At the ML-DFT (r2SCAN) level, CaMg3Y4 (P31m) shows a reflectance (dip in reflectance) of 52 %.